None of the values below was calculated or measured; each is a machine-learned estimate of what the named method would yield. Some random noise has been added.

The surrogate r2SCAN data give the segregation energy per atom (most stable interface position minus a position inside the semiconductor) for a single Mg atom replacing Si at the interface of SiGe(110) with an overlayer of Gd (hcp) (remark: an idealized interface) as -1.7 eV.
We report the surrogate r2SCAN solute segregation energy (energy with the dopant at its preferred interface site less that with it in the semiconductor) for an interstitial Cr atom in the interfacial region of Ti2Cu3/Si(001) (remark: an idealized interface) as -3.4 eV.
[surrogate r2SCAN] The bulk-to-interface transfer energy (dopant energy at the best interface site minus that in the semiconductor) for substitutional Mg at the buried interface of Be-covered Si(110) (remark: an idealized interface) is about -2.85 eV.
Next is Al on a host lattice site at the boundary between SiGe(110) and a film of C49-TiSi2 (C49) (remark: an idealized interface), where surrogate r2SCAN puts the best-site segregation energy at -1.1 eV.
Surrogate r2SCAN best-site segregation energy (interface minus semiconductor interior) for B on a host lattice site at the buried interface of Pb (fcc)-covered Si(110) (remark: an idealized interface): about -0.2 eV.
Density functional theory with surrogate r2SCAN puts the best-site segregation energy (interface minus semiconductor interior) for a single Ti interstitial at the Lu3Si5/Si(111) interface (remark: an idealized interface) at about 0.04 eV.
